At the ML-r2SCAN level, a dilute Ca solute in Cr in Im-3m shows a solution energy relative to the elemental solute of 3.74 eV.
According to an ML model of the study of adsorption in HSE06 (starting from r²SCAN's structures), the (001) surface plane of C10H12Br6N4O in No. 43 has a ΔE_ads(OH) at the HSE06 level of 1.71 eV.
According to ML-r²SCAN+rVV10 with HSE06 band edges, the TiAl(001)/CaTiO3(001) contact (remark: this method failed a lab check) has an electron Schottky barrier of 0.13 eV.
According to ML-r²SCAN+rVV10, the CaAg(001)/Ra(110) interface (remark: this method failed a lab check) has a W_sep of 0.95 J m-2.
According to ML-r²SCAN+rVV10, amorphous Al43Si31Zr16Hf10 oxynitride with 47% N (remark: a learned potential made the glass) has a Young's modulus of elasticity of 166 GPa.
According to ML-r²SCAN+U, PbCr2O4 in No. 227 has a bulk elastic modulus of 141 GPa.
At the ML model of a dielectric-dependent hybrid+SOC level, β-Al0.75In0.5Ga0.75O3/β-Al1.25In0.5Ga0.25O3 on β-Al0.5Ga1.5O3(−201) (remark: this method failed a lab check) shows a conduction band offset ΔEc (positive if lower in the first layer) of 0.44 eV.
According to ML-r2SCAN, Ba5NiPd2Sc2 in No. 63 has a bulk elastic modulus of 17.6 GPa.